amorphous 88.9WO3·11.1La2O3 by ML-r²SCAN+rVV10 (remark: a learned potential made the glass) → density 5.72 g/cm³
tetragonal ScCuPSe2S2 in I-4, S vacancy by ML-DD-RSH-CAM (remark: further charges may be stable) → transition level above valence band (0/-1) 1.90 eV
F-43m CdS(110) on P63mc BeO(10-10) by ML-r²SCAN+rVV10 (remark: this method failed a lab check) → work of separation 0.45 J/m²
monoclinic Cr2TiTe6 in C2/m by ML-r²SCAN+rVV10 → formation energy -0.52 eV/atom
tetragonal MgAl2SnN4 in I-42m, (102) surface plane by ML-r2SCAN meta-GGA → ionization potential 5.04 eV
monoclinic YSbO4 in P2_1/c by ML-r²SCAN, quasi-harmonic to first order → mean linear thermal expansion at 300 K by r2SCAN 4.4 10⁻⁶/K
In2O3 in C2/m, Ti on In's site by an ML model of the study of a defect (r²SCAN, against HSE06's band edges) (remark: further charges may be stable) → defect's formation energy in mid-gap, under the growth that favours it -1.67 eV
R-3c IrF3(10-14) on Fdd2 Sr3P4(110), fit 2 by ML-r²SCAN+rVV10 (remark: this method failed a lab check) → work of separation 2.96 J/m²
amorphous Dy0.8Y0.2O1.5 on top of 4H-SiC by ML-r²SCAN with hybrid band edges (remark: a learned potential made the glass; this method failed a lab check; 4f levels left out) → electron barrier -0.24 eV
SrS(100)/AlN(11-20) by ML-r²SCAN+rVV10 (remark: this method failed a lab check) → work of separation 0.78 J/m²
amorphous Sb28Ge25W24Zr23 oxide by ML-r2SCAN meta-GGA (remark: a learned potential made the glass) → static dielectric constant 11.9
Sr0.5Pb0.5Sn0.75Ti0.25O3/SrSnO3 on KTaO3(001) by an ML model of a dielectric-dependent hybrid + spin-orbit coupling (remark: this method failed a lab check) → electron barrier from the first layer into the second -0.81 eV
orthorhombic La7Si2Ni4Sn2RuPb in Pbcm by ML-HSE06 hybrid DFT → predicted band gap 0.00 eV
IrCo on amorphous ZrO2 by ML-r2SCAN meta-GGA (remark: a learned potential made the glass; this method failed a lab check) → effective work function 4.72 eV
Na(111) contact to ScAlN2(110) [wurtzite (10-10)] by ML-r²SCAN+rVV10 with HSE06 band edges (remark: this method failed a lab check) → electron barrier 1.56 eV
TaO2(100) contact to cubic C(111) by ML-r²SCAN+rVV10 with HSE06 band edges (remark: this method failed a lab check) → electron barrier 4.11 eV